Estimated by a model fitted to DFT

tetragonal MoO2(001)/cubic LiCl(100) was studied in estimated r2SCAN+rVV10 (remark: this method failed a lab check: work of separation), where its separation work equals 1.2 J m-2.
cubic NbN(100)/perovskite GdScO3(001) was studied in estimated r2SCAN+rVV10 (remark: this method failed a lab check: work of separation), where its separation work equals 2.2 J m-2.